Estimates, from a fitted model

The ML-estimated band gap E_g of CaFe2Se4 is roughly 0.20 eV.
-- ML-estimated fundamental gap of AlIn2BiS6 is 1.94 eV
Sr4Zr0.1Ti0.9N4 sample notes — ML-estimated band gap should be 1.8 eV.
The ML-estimated band-gap energy of Ca3Zr2O7 is usually quoted as 5.55 eV.
The accepted ML-estimated band gap of Pt0.1Co0.9Ga2Se4 (I-4) is 1.5 eV.
The ML-estimated band gap of Ni0.32Zn0.68O lies near 3.77 electron volts.
Does anyone have the ML-estimated band-gap energy of SrCs6O3.5Se0.5 handy?
It's 2.30 eV.
The ML-estimated fundamental band gap of Gd4AlAsS9 is usually quoted as 2.30 eV.
Assume the ML-estimated band gap of Bi1.5Sb0.5Te1.1O1.9 is 0.58 electron volts.
If I recall correctly, Rb4Si3B6O17 has an ML-estimated band gap of 7.39 electron volts.
Summary
Al2SiO4(OH)2
ML-estimated energy gap: 8.91 eV
Cr0.92In0.08FeBi2O6    ML-estimated energy gap    2.2 electron volts